Machine-learning estimates (not calculations):

| Compound | Method | Interfacial energy γ [J m⁻²] |
|---|---|---|
| titanium digermanide in contact with aluminum nitride (000-1) | ML-r2SCAN | 2.03 |
| trinickel silicide in contact with InGaAs2(110) | ML-r2SCAN | 1.21 |
| WNi4 in contact with InGaP2(110) | ML-r2SCAN | 0.30 |
| Nb3Ir in contact with germanium(111) | ML-r2SCAN | 0.75 |
| ScPd3 on AlSb(110) | ML-r2SCAN | 0.10 |
| Hf2Pd in contact with O-terminated diamond(110) | ML-r2SCAN | -4.38 |
| Nb3Ga on BP(001) | ML-r2SCAN | 0.98 |
| titanium in contact with InGaAs2(001) | ML-r2SCAN | -1.04 |
| ruthenium diboride in contact with indium arsenide (100) | ML-r2SCAN | 1.54 |
| TaNi2Ga in contact with germanium(110) | ML-r2SCAN | 0.79 |
| ScGa2 on AlN(000-1) | ML-r2SCAN | 1.68 |
| Zr2Ag in contact with 6H-SiC(000-1) | ML-r2SCAN | 0.97 |